Learned estimates of DFT results.

amorphous Al$_{12}$Ge$_{23}$Sb$_{10}$Te$_{29}$S$_{26}$ by ML-r2SCAN+D3 (remark: a learned potential made the glass) => estimated gap without tail states 1.39 eV
amorphous Si$_{0.49}$Ta$_{0.34}$Sc$_{0.17}$O$_{1.516}$N$_{0.379}$ by ML-r²SCAN (remark: a learned potential made the glass) => estimated bandgap energy with band tails included 2.96 eV
amorphous As$_{33}$Te$_{67}$ by ML-HSE06 (remark: a learned potential made the glass) => estimated gap without tail states 1.26 eV
amorphous (La$_{2}$O$_{3}$)$_{0.818}$(MgO)$_{0.182}$ by ML-r²SCAN (remark: a learned potential made the glass) => estimated bandgap energy with band tails included 3.64 eV
amorphous Ge$_{5}$Si$_{10}$Sb$_{8}$Te$_{29}$S$_{48}$ by ML-HSE06 (remark: a learned potential made the glass) => estimated gap without tail states 1.96 eV
amorphous Ge$_{13}$Si$_{21}$Sb$_{30}$Te$_{26}$S$_{10}$ by ML-r2SCAN+D3 (remark: a learned potential made the glass) => estimated gap without tail states 1.13 eV
amorphous (TiO$_{2}$)$_{0.71}$(Sc$_{2}$O$_{3}$)$_{0.183}$(SiO$_{2}$)$_{0.107}$ by ML-r²SCAN (remark: a learned potential made the glass) => estimated bandgap energy with band tails included 3.00 eV
amorphous Si$_{67}$As$_{19}$S$_{14}$ by ML-HSE06 (remark: a learned potential made the glass) => estimated gap without tail states 2.03 eV